At the ML-r2SCAN level, amorphous SiO2/HfO2 with a mixed-oxide dipole layer (50% Al, 50% Ba) (remark: a learned potential made the glass; this method failed a lab check; the HfO2 is largely crystalline) shows a threshold voltage shift of -0.737 V.
According to ML-r2SCAN+rVV10, K8Sr7NdSe7F11 [P4/nmm] has a directionally averaged lattice thermal conductivity κl at 300 K for a monoisotopic composition (Peierls–Boltzmann equation, r2SCAN) of 2.38 W/(m·K).
According to ML-r2SCAN+rVV10, TiMgGa [F-43m] has a modulus of rigidity of 42.1 GPa.
According to ML-r2SCAN+rVV10, the (101) surface of Cs3ZnCrP2Se8S [C2] has an ionization energy of 4.55 eV.
According to ML-r2SCAN, Zn3Cd2In2Ga3Sb5S5 [P-1] has an electronic contribution to the dielectric constant from r2SCAN of 10.5.
At the ML-r2SCAN level, Pb3(PO4)2 [C2/c] shows an electronic contribution to the dielectric constant from r2SCAN of 3.80.
At the ML-r2SCAN+rVV10 level, Fm-3m Ca(110) on Pm-3m YZn(100) (remark: this method failed a lab check) shows a W_sep of 1.86 J/m2.
At the ML-r2SCAN on a learned potential's paths level, O migration by the vacancy mechanism in La2CuO4 [I4/mmm] (charge: -2, path: the easiest) shows a diffusion energy barrier of 0.75 eV.